Formula, Space group, Case, Theory, Remark, Result
CaNb4O8, Cm, -, ML-r²SCAN, -, shear modulus G 92 GPa
La3IrCa3Ge2, P-62m, -, ML-r²SCAN, -, bulk modulus B0 50.7 GPa
amorphous SiO2/HfO2 with an oxide layer of 75% Bi and 25% C, -, -, ML-r²SCAN, a learned potential made the glass; this method failed a lab check; the HfO2 is largely crystalline, threshold voltage shift -0.735 V
YScO3/CaHfO3 heterostructure grown on GdScO3(001), -, -, an ML model of a dielectric-dependent hybrid + spin-orbit coupling, this method failed a lab check, barrier height for holes going from YScO3 to CaHfO3 0.58 eV
interface between AlCr and Al2O3, -, -, ML-r²SCAN, a learned potential made the glass; this method failed a lab check, eWF 3.64 eV
NiAl (110) on a X2 oxyorthosilicate-type Y2SiO5 (−111) substrate, -, -, ML-r2SCAN+rVV10, this method failed a lab check, ideal work of separation 1.15 J/m^2
Pt(001) on KCl(001) (rock salt structure), -, -, ML-r2SCAN+rVV10 with HSE06 band edges, -, electron Schottky barrier 3.32 eV
HfC (100) deposited on Ge (111), -, -, ML-r2SCAN+rVV10, this method failed a lab check, ideal work of separation 1.69 J/m^2
Pb2CdSeO6, C2/c, "Cd/Pb site exchange, charge: 0", ML-r²SCAN, -, defect formation energy E_form of a closely spaced antisite pair 0.81 eV
GaSb/CdMgSe (Cd content 12.5%) heterostructure grown on InP(001), -, -, ML-HSE06 + spin-orbit coupling, this method failed a lab check, barrier height for holes going from GaSb to Cd0.125Mg0.875Se 2.46 eV
Y2(SO4)3, Pbcn, -, ML-HSE, -, estimated VBM–CBM gap 7.79 eV
YBi3O6, P-1, "(010) surface, from the bulk band edges", ML-r²SCAN, -, VBM depth below vacuum 4.98 eV
Al4C3 (0001) deposited on Ga2AsP (001) [zincblende (100)], -, -, ML-r2SCAN+rVV10 with HSE06 band edges, -, barrier height for holes going from Al4C3 to Ga2AsP -0.75 eV
Pa2ZnSi2, P4/mbm, (201) face, ML-r²SCAN, -, surface energy σ 1.46 J/m^2
Mg8In2O, P4/mmm, -, ML-r²SCAN, -, Drude plasma frequency 5.46 eV
TiNbCAs, P-6m2, (10-11) face, ML-r²SCAN, -, work function Φ 3.79 eV